* InGaSe3 in Cc: ML-r²SCAN+rVV10 and r²SCAN C11 57 GPa